# Neural-network predictions (not calculations)

| Formula | Symmetry | Method | Estimated band gap [eV] |
|---|---|---|---|
| cesium barium strontium bromide Cs3BaSr2Br9 | P-3m1, trigonal | ML-HSE06 | 5.52 |
| Ba2NpTiSe4S2 | C2/m | ML-HSE06 | 1.11 |
| Ag2AlBS4 | I-4 | ML-HSE06 | 3.26 |
| C10H11ClNb2OS | P-1 | ML-HSE06 | 3.10 |